Properties predicted by machine learning for real and hypothetical materials (not simulated directly)

Calculations on YWGe in P4/nmm with ML-r2SCAN yield a B/G of 1.92.
With ML-r2SCAN+rVV10 and r2SCAN, we obtain for antifluorite K<sub>2</sub>S a polaron binding energy E<sub>pol</sub> (electron) of 64 meV.